Calculated results with some random noise added

| Crystal | Symmetry | Case | Theory | Remark | Result |
|---|---|---|---|---|---|
| rock-salt ZrN | - | B interstitial | approximate r2SCAN | - | energy barrier for diffusion (excluding formation) (in all three dimensions) 2.62 eV |
| zinc-blende GaP | - | Si interstitial, q = 0 | approximate r2SCAN | - | migration barrier (in all three dimensions) 1.19 eV |
| BAs | F-43m | diffusing He interstitials, q = 0, zinc-blende | approximate r2SCAN | - | long-range migration barrier (in all three dimensions) 1.54 eV |
| GaN | P63mc | fluorine migration by the interstitial mechanism, wurtzite, charge -1 | approximate r2SCAN | - | migration enthalpy (along [0 0 1]) 1.77 eV |
| SnO | P4/nmm | Zr interstitial [+2], tetragonal | approximate HSE06 | In r2SCAN a form with the displaced host atom further from the guest, or the host further rearranged, lies up to 0.6 eV below the lowest compact form; The lowest form's or the saddle's largest moves, in the smaller cell and then in HSE06, add up to over 0.8 Å, so HSE06's value is less sure | migration barrier (within the (0 0 1) plane) 1.61 eV |
| α-Al2O3 | - | interstitial Hf atoms in the +4 charge state | approximate HSE06 | 1 of the search's elastic bands or relaxations gave no result, which could hide a lower path | energy barrier for diffusion (excluding formation) (in all three dimensions) 4.17 eV |
| In2O3 | Ia-3 | interstitial Mo diffusion, bixbyite, charge +3, unpaired electrons: 3 | approximate HSE06 | At the lowest form or the saddle a carrier is only weakly bound, and spreads over much of the supercell | long-range migration barrier (in all three dimensions) 2.23 eV |
| ZnS | F-43m | interstitial Br diffusion, zinc-blende, charge +1 | approximate r2SCAN | - | diffusion barrier (in all three dimensions) 0.58 eV |
| bulk 2H-WS2 | - | +1 state of interstitial H | approximate r2SCAN | - | activation energy for migration (within the (0 0 1) plane) 0.45 eV |
| MoS2 | P63/mmc | O migration by the vacancy mechanism, bulk 2H, on S's site, paired with a vacancy of S, charge 0 | approximate HSE06 | At the highest saddle the closed shell isn't the lowest electronic state; If the spin changes on the way, to 2 unpaired electrons, the barrier in r2SCAN could be as low as 2.74 eV; If the spin changes on the way, to 2 unpaired electrons, the barrier in HSE06 could be as low as 2.54 eV | migration barrier (within the (0 0 1) plane) 2.9 eV |